Estimates for ideal, clean interfaces

estimated r2SCAN+rVV10 gives TiC(100) deposited on YGa2(10-11) a W_sep of 1.8 J m⁻².
estimated r2SCAN+rVV10 gives Pm-3m HfRu(110) on Pm-3n Nb3Pt(110) a W_sep of 4.41 J m⁻².
estimated r2SCAN+rVV10 predicts that RuO2(101) deposited on NbC(100) has a W_sep of 1.62 J m⁻².
estimated r2SCAN+rVV10 gives MnIr(110) deposited on LaZn5(10-10) a W_sep of 3.58 J m⁻².
estimated r2SCAN+rVV10 predicts that Pm-3m NdCd(110) on Fm-3m Cu(100) has a W_sep of 2.55 J m⁻².
estimated r2SCAN+rVV10 gives P63/mmc Pt2B(10-10) on P4/mmm MnPd(110) a W_sep of 3.34 J m⁻².
estimated r2SCAN+rVV10 predicts that W5Si3(110) deposited on Ti(10-10) has a W_sep of 4.78 J m⁻².
estimated r2SCAN+rVV10 predicts that CaMg2N2(0001) deposited on SiC2N4(111) has a W_sep of 1.53 J m⁻².
estimated r2SCAN+rVV10 predicts that P63/mmc Nb2GaC(0001) on R-3m CaCN2(01-12) (remark: this method failed a lab check: work of separation) has a W_sep of 1.37 J m⁻².
estimated r2SCAN+rVV10 predicts that RuAl(111) deposited on K(110) has a W_sep of 1.36 J m⁻².
estimated r2SCAN+rVV10 gives P6/mmm TiB2(0001) on F-43m SiC(111)A (remark: this method failed a lab check: work of separation) a W_sep of 5.4 J m⁻².
estimated r2SCAN+rVV10 gives Fm-3m LaTe(100) on P6/mmm YB2(10-11) a W_sep of 1.2 J m⁻².
estimated r2SCAN+rVV10 gives I-42m Cu2CdSiTe4(001) on Pm-3m BaSnO3(110) a W_sep of 0.78 J m⁻².
estimated r2SCAN+rVV10 gives Pd13Te3(111) deposited on Bi(0001) a W_sep of 1.64 J m⁻².
estimated r2SCAN+rVV10 gives cubic TaN(100) deposited on ScPdSb(100) (remark: this method failed a lab check: work of separation) a W_sep of 1.71 J m⁻².
estimated r2SCAN+rVV10 gives Na(110) on Y-ended YB2(11−21) (aluminium diboride structure) (remark: this method has passed no lab check, and failed one on pairs that react) a W_sep of 0.79 J m⁻².